Estimated by a model fitted to DFT

ML-HSE06 gives a pair made of an interstitial Cu atom and an interstitial vanadium atom in baddeleyite (ZrO2) (remark: shallow levels aren't counted) a (5+/6+) CTL above the VBM of 0.26 eV.

surrogate HSE06 gives a pair made of S replacing C and S replacing C in 4H-SiC an association energy (energy cost of separating the pair) for (S_C-S_C)²⁺ formed from S_C¹⁺ + S_C¹⁺ of 0.28 eV.

ML-estimated HSE06 predicts that a pair made of Se replacing O and Zr replacing Hf in m-HfO2 has an association energy (energy cost of separating the pair) for (Se_O-Zr_Hf)⁶⁺ formed from Se_O⁶⁺ + Zr_Hf⁰ of -0.06 eV.

estimated HSE06 predicts that a pair made of W replacing Al and an interstitial H atom in θ-Al2O3 (remark: shallow levels aren't counted) has a (1+/2+) CTL above the VBM of 3.03 eV.

estimated HSE06 predicts that a pair made of Mn replacing Ga and an interstitial Fe atom in wurtzite GaN [#186] (remark: shallow levels aren't counted) has a (1+/2+) CTL above the VBM of 0.77 eV.

ML-predicted HSE06 predicts that a pair made of Re replacing Al and Y replacing Al in 2H-AlN has an association energy (energy cost of separating the pair) for (Re_Al-Y_Al)¹⁻ formed from Re_Al¹⁻ + Y_Al⁰ of 0.32 eV.